| Formula | Functional | Remark | Result |
|---|---|---|---|
| Al0.125Ga0.875As0.25P0.75/In0.125Ga0.875As on GaP(001) | ML-HSE06 + spin-orbit coupling | this method failed a lab check | valence band step from In₀.₁₂₅Ga₀.₈₇₅As to Al₀.₁₂₅Ga₀.₈₇₅As₀.₂₅P₀.₇₅ -0.64 eV |
| In0.25Ga0.75Sb/In0.0625Ga0.9375Sb on InAs(001) | ML-HSE06 + spin-orbit coupling | this method failed a lab check | valence band step from In₀.₀₆₂₅Ga₀.₉₃₇₅Sb to In₀.₂₅Ga₀.₇₅Sb 0.07 eV |
| GaAs₀.₉₃₇₅P₀.₀₆₂₅/Al₀.₆₈₇₅Ga₀.₃₁₂₅As₀.₅₆₂₅P₀.₄₃₇₅ heterostructure on a (001) GaAs substrate | ML-HSE06 + spin-orbit coupling | this method failed a lab check | valence band step from Al₀.₆₈₇₅Ga₀.₃₁₂₅As₀.₅₆₂₅P₀.₄₃₇₅ to GaAs₀.₉₃₇₅P₀.₀₆₂₅ 0.52 eV |
| ZnTe/In₀.₈₁₂₅Ga₀.₁₈₇₅As heterostructure on a (001) MgS₀.₈₁₂₅Te₀.₁₈₇₅ substrate | ML-HSE06 + spin-orbit coupling | this method failed a lab check | valence band step from In₀.₈₁₂₅Ga₀.₁₈₇₅As to ZnTe 0.03 eV |
| In₀.₈₇₅Ga₀.₁₂₅As/InP heterostructure on a (110) In₀.₇₅Ga₀.₂₅As substrate | ML-HSE06 + spin-orbit coupling | this method failed a lab check | valence band step from InP to In₀.₈₇₅Ga₀.₁₂₅As 0.44 eV |
| AlAs/In₀.₃₇₅Ga₀.₆₂₅As₀.₁₈₇₅P₀.₈₁₂₅ heterostructure on a (001) AlAs substrate | ML-HSE06 + spin-orbit coupling | this method failed a lab check | valence band step from In₀.₃₇₅Ga₀.₆₂₅As₀.₁₈₇₅P₀.₈₁₂₅ to AlAs -0.23 eV |
| Al₀.₉₃₇₅Ga₀.₀₆₂₅As₀.₅P₀.₅/In₀.₀₆₂₅Al₀.₉₃₇₅As₀.₅₆₂₅Sb₀.₄₃₇₅ heterostructure on a (001) GaP substrate | ML-HSE06 + spin-orbit coupling | this method failed a lab check | valence band step from In₀.₀₆₂₅Al₀.₉₃₇₅As₀.₅₆₂₅Sb₀.₄₃₇₅ to Al₀.₉₃₇₅Ga₀.₀₆₂₅As₀.₅P₀.₅ -1.11 eV |
| Hg₀.₆₈₇₅Mg₀.₃₁₂₅Se/Cd₀.₀₆₂₅Mg₀.₉₃₇₅S heterostructure on a (001) ZnTe substrate | ML-HSE06 + spin-orbit coupling | this method failed a lab check | valence band step from Cd₀.₀₆₂₅Mg₀.₉₃₇₅S to Hg₀.₆₈₇₅Mg₀.₃₁₂₅Se 1.20 eV |
| InAs0.9375Sb0.0625/MgS0.5625Te0.4375 on CdSe(001) | ML-HSE06 + spin-orbit coupling | this method failed a lab check | valence band step from MgS₀.₅₆₂₅Te₀.₄₃₇₅ to InAs₀.₉₃₇₅Sb₀.₀₆₂₅ 1.04 eV |
| Cd₀.₈₁₂₅Mg₀.₁₈₇₅Se/ZnTe heterostructure on a (001) HgS substrate | ML-HSE06 + spin-orbit coupling | this method failed a lab check | valence band step from ZnTe to Cd₀.₈₁₂₅Mg₀.₁₈₇₅Se -1.05 eV |
| InAs/In₀.₁₈₇₅Al₀.₈₁₂₅As₀.₄₃₇₅Sb₀.₅₆₂₅ heterostructure on a (001) GaAs substrate | ML-HSE06 + spin-orbit coupling | this method failed a lab check | valence band step from In₀.₁₈₇₅Al₀.₈₁₂₅As₀.₄₃₇₅Sb₀.₅₆₂₅ to InAs -0.12 eV |
| AlAs/ZnS₀.₁₂₅Se₀.₈₇₅ heterostructure on a (001) AlP substrate | ML-HSE06 + spin-orbit coupling | this method failed a lab check | valence band step from ZnS₀.₁₂₅Se₀.₈₇₅ to AlAs 0.55 eV |
| In₀.₄₃₇₅Al₀.₄₃₇₅Ga₀.₁₂₅As₀.₂₅P₀.₇₅/Hg₀.₃₁₂₅Zn₀.₆₈₇₅Se₀.₆₈₇₅Te₀.₃₁₂₅ heterostructure on a (001) InP substrate | ML-HSE06 + spin-orbit coupling | this method failed a lab check | valence band step from Hg₀.₃₁₂₅Zn₀.₆₈₇₅Se₀.₆₈₇₅Te₀.₃₁₂₅ to In₀.₄₃₇₅Al₀.₄₃₇₅Ga₀.₁₂₅As₀.₂₅P₀.₇₅ -0.18 eV |
| ZnSe₀.₉₃₇₅Te₀.₀₆₂₅/Si₀.₈₇₅Ge₀.₀₉₃₇₅Sn₀.₀₃₁₂₅ heterostructure on a (001) Si₀.₁₈₇₅Ge₀.₈₁₂₅ substrate | ML-HSE06 + spin-orbit coupling | this method failed a lab check | valence band step from Si₀.₈₇₅Ge₀.₀₉₃₇₅Sn₀.₀₃₁₂₅ to ZnSe₀.₉₃₇₅Te₀.₀₆₂₅ -0.75 eV |
| In₀.₄₃₇₅Al₀.₂₅Ga₀.₃₁₂₅P/In₀.₂₅Al₀.₇₅As₀.₅Sb₀.₅ heterostructure on a (001) In₀.₅₆₂₅Al₀.₄₃₇₅As substrate | ML-HSE06 + spin-orbit coupling | this method failed a lab check | valence band step from In₀.₂₅Al₀.₇₅As₀.₅Sb₀.₅ to In₀.₄₃₇₅Al₀.₂₅Ga₀.₃₁₂₅P -0.51 eV |
| In₀.₈₁₂₅Ga₀.₁₈₇₅As₀.₀₆₂₅P₀.₉₃₇₅/Zn₀.₂₅Cd₀.₁₈₇₅Mg₀.₅₆₂₅S₀.₃₇₅Se₀.₆₂₅ heterostructure on a (001) InP substrate | ML-HSE06 + spin-orbit coupling | this method failed a lab check | valence band step from Zn₀.₂₅Cd₀.₁₈₇₅Mg₀.₅₆₂₅S₀.₃₇₅Se₀.₆₂₅ to In₀.₈₁₂₅Ga₀.₁₈₇₅As₀.₀₆₂₅P₀.₉₃₇₅ 1.06 eV |
| AlAs₀.₃₁₂₅Sb₀.₆₈₇₅/In₀.₇₅Al₀.₂₅P heterostructure on a (001) InAs₀.₆₈₇₅P₀.₃₁₂₅ substrate | ML-HSE06 + spin-orbit coupling | this method failed a lab check | valence band step from In₀.₇₅Al₀.₂₅P to AlAs₀.₃₁₂₅Sb₀.₆₈₇₅ 0.44 eV |
| Al₀.₇₅Ga₀.₂₅N/Mg₀.₀₆₂₅Zn₀.₉₃₇₅O heterostructure on a (101̄0) Al₀.₃₁₂₅Ga₀.₆₈₇₅N substrate | ML-HSE06 + spin-orbit coupling | this method failed a lab check | valence band step from Mg₀.₀₆₂₅Zn₀.₉₃₇₅O to Al₀.₇₅Ga₀.₂₅N -0.58 eV |
| Al₀.₁₈₇₅Ga₀.₈₁₂₅Sb/GaAs₀.₃₇₅Sb₀.₆₂₅ heterostructure on a (110) In₀.₇₅Al₀.₂₅As substrate | ML-HSE06 + spin-orbit coupling | this method failed a lab check | valence band step from GaAs₀.₃₇₅Sb₀.₆₂₅ to Al₀.₁₈₇₅Ga₀.₈₁₂₅Sb 0.22 eV |
| Zn₀.₈₁₂₅Cd₀.₁₈₇₅Te/GaAs₀.₆₈₇₅Sb₀.₃₁₂₅ heterostructure on a (110) InAs₀.₉₃₇₅Sb₀.₀₆₂₅ substrate | ML-HSE06 + spin-orbit coupling | this method failed a lab check | valence band step from GaAs₀.₆₈₇₅Sb₀.₃₁₂₅ to Zn₀.₈₁₂₅Cd₀.₁₈₇₅Te -0.52 eV |
| AlAs₀.₅Sb₀.₅/InAs₀.₁₂₅P₀.₈₇₅ heterostructure on a (001) InP substrate | ML-HSE06 + spin-orbit coupling | this method failed a lab check | valence band step from InAs₀.₁₂₅P₀.₈₇₅ to AlAs₀.₅Sb₀.₅ 0.35 eV |
| In0.25Ga0.75N/ZnO on GaN(10−10) | ML-HSE06 + spin-orbit coupling | this method failed a lab check | valence band step from ZnO to In₀.₂₅Ga₀.₇₅N 0.16 eV |
| In₀.₁₂₅Ga₀.₈₇₅As₀.₁₈₇₅Sb₀.₈₁₂₅/In₀.₂₅Al₀.₇₅P heterostructure on a (001) Al₀.₅Ga₀.₅As substrate | ML-HSE06 + spin-orbit coupling | this method failed a lab check | valence band step from In₀.₂₅Al₀.₇₅P to In₀.₁₂₅Ga₀.₈₇₅As₀.₁₈₇₅Sb₀.₈₁₂₅ 1.83 eV |
| Hg₀.₁₂₅Cd₀.₈₇₅S₀.₈₇₅Se₀.₁₂₅/In₀.₂₅Al₀.₇₅As₀.₆₂₅Sb₀.₃₇₅ heterostructure on a (110) AlAs₀.₃₁₂₅Sb₀.₆₈₇₅ substrate | ML-HSE06 + spin-orbit coupling | this method failed a lab check | valence band step from In₀.₂₅Al₀.₇₅As₀.₆₂₅Sb₀.₃₇₅ to Hg₀.₁₂₅Cd₀.₈₇₅S₀.₈₇₅Se₀.₁₂₅ -1.24 eV |